Crystal  Symmetry  Functional  Formation energy from the elements [eV per atom]
NaBi2SbO6  Pa-3  ML-r2SCAN+U  -1.59